Surrogate-model predictions

Calculations on Pd(100) (Fm3̄m) grown on TiAl(101) (P4/mmm) with estimated r2SCAN+rVV10 yield a work of separation of 4.82 J/m².

With estimated r2SCAN+rVV10, we obtain for Ta₅N₆(101̄0) (P6₃/mcm) grown on Cu(100) (Fm3̄m) a work of separation of 3.62 J/m².

With estimated r2SCAN+rVV10, we obtain for Ba₂Nb₅O₉(001) (P4/mmm) grown on Al₂O₃(100) (C2/m) (remark: this method failed a lab check: work of separation) a work of separation of 1.49 J/m².

Calculations on CdTe(100) (F4̄3m) grown on KO(010) (Cmce) with estimated r2SCAN+rVV10 yield a work of separation of 0.69 J/m².

Calculations on Y₂C₃(110) (I4̄3d) grown on RbNdS₂(101̄4) (R3̄m) with estimated r2SCAN+rVV10 (remark: this method failed a lab check: work of separation) yield a work of separation of 1.01 J/m².

Calculations on Gd₂BiO₂(001) (I4/mmm) grown on Yb(100) (Fm3̄m) with estimated r2SCAN+rVV10 yield a work of separation of 2.54 J/m².

With estimated r2SCAN+rVV10, we obtain for Ca(110) (Fm3̄m) grown on AuZn(111) (Pm3̄m) a work of separation of 2.64 J/m².

Calculations on PtSi(100) (Pnma) grown on CoPt(101) (P4/mmm) with estimated r2SCAN+rVV10 yield a work of separation of 3.3 J/m².